Task: estimate the ML-r2SCAN+rVV10 shifted to the HSE06 gap result for (H5O2)2(SeO4) (space group P-421c).
Answer: n_o(589 nm) 1.5

Task: estimate the ML-r2SCAN+U shifted to the HSE06 gap result for Ge2CrSnO6 (space group I4/mmm).
Answer: n_o(589 nm) 2.0

Q: What does ML-r2SCAN+rVV10 shifted to the HSE06 gap give for hexagonal ordered K₂.₅Na₀.₅As (space group P6₃/mmc)?
A: The n_o(589 nm) is 2.8.

Q: What does ML-r2SCAN shifted to the HSE06 gap give for Ca3Ga2ZrO8 (space group P-4m2)?
A: The n_o(589 nm) is 1.9.

Q: What does ML-r2SCAN+rVV10 shifted to the HSE06 gap give for rhombohedral CrO (space group R3̄m)?
A: The n_o(589 nm) is 3.2.

Q: What does ML-r2SCAN+rVV10 shifted to the HSE06 gap give for rhombohedral NiZr₆Br₁₂ (space group R3̄)?
A: The n_o(589 nm) is 2.7.

Q: What does ML-r2SCAN shifted to the HSE06 gap give for CsGaSiO4 (space group P31c)?
A: The n_o(589 nm) is 1.6.

Task: estimate the ML-r2SCAN+rVV10 shifted to the HSE06 gap result for tetragonal Rb₂TcBrCl₅ (space group I4mm).
Answer: n_o(589 nm) 2.0

Task: estimate the ML-r2SCAN shifted to the HSE06 gap+SOC result for rhombohedral DySi₃O (space group R3̄m).
Answer: n_o(589 nm) 3.8

Q: What does ML-r2SCAN+U shifted to the HSE06 gap give for rhombohedral Sn₄MoO₁₀ (space group R3̄m)?
A: The n_o(589 nm) is 2.2.

Q: What does ML-r2SCAN+rVV10 shifted to the HSE06 gap give for AlSiS (space group R-3m)?
A: The n_o(589 nm) is 2.9.

Q: What does ML-r2SCAN shifted to the HSE06 gap give for rhombohedral ScAg(SeO₄)₂ (space group R3̄)?
A: The n_o(589 nm) is 1.9.

Q: What does ML-r2SCAN+rVV10 shifted to the HSE06 gap give for rhombohedral ordered Cs₀.₅Rb₀.₅Br (space group R3̄m)?
A: The n_o(589 nm) is 1.6.

Q: What does ML-r2SCAN shifted to the HSE06 gap give for rhombohedral Ra₃Mo₂O₆N₂ (space group R3̄m)?
A: The n_o(589 nm) is 2.1.

Q: What does ML-r2SCAN+rVV10 shifted to the HSE06 gap give for rhombohedral K₄HgAs₂ (space group R3̄m)?
A: The n_o(589 nm) is 2.4.

Task: estimate the ML-r2SCAN shifted to the HSE06 gap+SOC result for hexagonal Rb₂BaI₂Cl₂ (space group P6̄).
Answer: n_o(589 nm) 1.8

Task: estimate the ML-r2SCAN shifted to the HSE06 gap result for tetragonal Cu₂TiO₄ (space group I4₁/amd).
Answer: n_o(589 nm) 2.3

Q: What does ML-r2SCAN+rVV10 shifted to the HSE06 gap give for trigonal Mg₃Mn₈NiO₃₂ (space group P3̄m1)?
A: The n_o(589 nm) is 2.4.

Task: estimate the ML-r2SCAN+rVV10 shifted to the HSE06 gap result for trigonal CdMn₂O₈ (space group P3̄m1).
Answer: n_o(589 nm) 2.5

Q: What does ML-r2SCAN shifted to the HSE06 gap give for tetragonal HfOF₂ (space group P4/mmm)?
A: The n_o(589 nm) is 1.7.

Task: estimate the ML-r2SCAN+rVV10 shifted to the HSE06 gap result for tetragonal Rb₂CuAuBr₆ (space group I4/mmm).
Answer: n_o(589 nm) 1.14

Q: What does ML-r2SCAN+rVV10 shifted to the HSE06 gap give for tetragonal NaTlSnBr₄ (space group I4mm)?
A: The n_o(589 nm) is 2.6.

Q: What does ML-r2SCAN+rVV10 shifted to the HSE06 gap give for hexagonal Y₃MgAlTe₇ (space group P6₃)?
A: The n_o(589 nm) is 3.3.

Q: What does ML-r2SCAN+U shifted to the HSE06 gap give for PdBi2F8 (space group I-42m)?
A: The n_o(589 nm) is 1.8.

Task: estimate the ML-r2SCAN+rVV10 shifted to the HSE06 gap result for Rb2MgCdN2 (space group P-4m2).
Answer: n_o(589 nm) 2.6

Q: What does ML-r2SCAN+U+rVV10 shifted to the HSE06 gap give for rhombohedral NiI₂ (space group R3̄m)?
A: The n_o(589 nm) is 2.6.

Q: What does ML-r2SCAN shifted to the HSE06 gap+SOC give for rhombohedral Rb₂TlBiCl₆ (space group R3)?
A: The n_o(589 nm) is 2.0.

Task: estimate the ML-r2SCAN+rVV10 shifted to the HSE06 gap result for tetragonal Pt₃SnSe₄ (space group P4/mmm).
Answer: n_o(589 nm) 4.5

Task: estimate the ML-r2SCAN shifted to the HSE06 gap result for rhombohedral MgSrIn₄S₈ (space group R3m).
Answer: n_o(589 nm) 2.6

Task: estimate the ML-r2SCAN+rVV10 shifted to the HSE06 gap result for tetragonal Rb₂PaSe₂Cl₄ (space group I4/mmm).
Answer: n_o(589 nm) 2.0

Q: What does ML-r2SCAN+rVV10 shifted to the HSE06 gap give for tetragonal Ba₂IBrF₂ (space group P4mm)?
A: The n_o(589 nm) is 1.9.

Task: estimate the ML-r2SCAN+rVV10 shifted to the HSE06 gap result for tetragonal Rb₂PtBr₄ (space group P4/mmm).
Answer: n_o(589 nm) 1.9